Approximate values: calculated results with some random noise added.

For the binding energy ((V_Be–V_Be)²⁺ formed from V_Be⁺ + V_Be⁺, > 0 is attractive) of a beryllium divacancy (V_Be–V_Be) in wurtzite beryllium oxide (remark: v_Be–v_Be(+2) can rearrange into a lower defect; v_Be–v_Be can rearrange into a lower defect), approximate r2SCAN yields -0.54 eV.
For tetragonal SnO (001) deposited on orthorhombic PdSe₂ (001), the interfacial work of separation expected from approximate r²SCAN+rVV10 is 0.4 J/m^2.
Within the approximate r2SCAN approximation, the three-dimensional migration energy for titanium diffusing interstitially in bixbyite yttrium oxide (q=+2, unpaired electrons: 2) takes the value 2.08 eV.
Q: What is the approximate HSE06 + SOC barrier height for holes going from InAs to GaAs₀.₁₈₇₅Sb₀.₈₁₂₅ for InAs/GaAs0.1875Sb0.8125 on GaSb(001)? A: -0.52 eV.
As for sodium diffusing interstitially in garnet YAG (q=+1), the migration energy along [1 1̄ 1] with approximate HSE06 comes out at about 1.02 eV.
The short answer is that the approximate PBE0 (0/+) level relative to the valence band maximum for Al on Hf's site next to Zr on Hf's site in HfO2 (Pca21) is 1.22 eV.
Within approximate HSE06, the (0/+) level relative to the valence band maximum for Ga on In's site next to N on O's site in bixbyite In2O3 (Ia-3) comes to 1.99 eV.
The binding energy (neutral pair from neutral constituents, > 0 is attractive) that approximate HSE06 assigns to Si on N's site next to Si on N's site in β-Si3N4 (P63/m) is about 4.4 eV.
The approximate r²SCAN with HSE06 band edges number for the n-type barrier height of a NbAu₂/AlGaN₂ (0001̄) Schottky contact (remark: this method failed its lab check) is 2.4 eV.
The approximate r²SCAN (Ansatz, relaxing) number for the segregation energy per defect of a Σ5(310) Mo GB with P_Mo at the compressed site is -2.31 eV.
If you need the barrier height for holes going from YCuS₂ to ZnCl₂ for the orthorhombic YCuS₂ (100)/orthorhombic ZnCl₂ (010) interface, approximate r²SCAN+rVV10 with HSE06 band edges gives about 2.5 eV.
Here the barrier height for holes going from Bi₂Te₃ to ZnTiO₃ for the rhombohedral Bi₂Te₃ (0001)/rhombohedral ZnTiO₃ (0001) interface is given by approximate r²SCAN+rVV10 with HSE06 band edges as 1.23 eV.
Within the approximate r²SCAN+rVV10 with HSE06 band edges approximation, the barrier height for electrons going from NaLuS₂ to ScAlN₂ for the orthorhombic ScAlN₂ (110) [wurtzite (10-10)]/rhombohedral NaLuS₂ (0001) interface takes the value about 0.42 eV.
The approximate r2SCAN number for the E_a for diffusion of vacancy-assisted diffusion of substitutional molybdenum on iridium sites in iridium is 4.81 eV.
We report the approximate HSE06 metastable (2-/-) level's depth below the conduction band minimum for a hydrogen–phosphorus defect pair (Hᵢ–P_Si) in beta-silicon nitride as 1.5 eV.
When a vacancy–tungsten defect pair (V_In–W_In) in IGZO (P2/m, modeled as an ordered alloy) is treated with approximate PBE0, the binding energy ((W_In–V_In)⁻ formed from W_In²⁺ + V_In³⁻, > 0 is attractive) is about 2.9 eV.
Here the solute segregation energy ΔE_seg referenced to a bulk-like site in Ge for the Ge/Si₀.₂₅Ge₀.₇₅(001) heterojunction with an interfacial Ge or Si atom replaced by As (2D concentration of 1.59×10¹⁴ atoms per cm²) (remark: the alloy is an ordered stand-in) is given by approximate r2SCAN as about -0.11 eV.
The short answer is that the approximate r²SCAN+rVV10 interfacial work of separation for trigonal Si₃N₄ (101̄0) deposited on tetragonal HgCdTe₂ (100) [zincblende (110)] is 0.60 J/m^2.
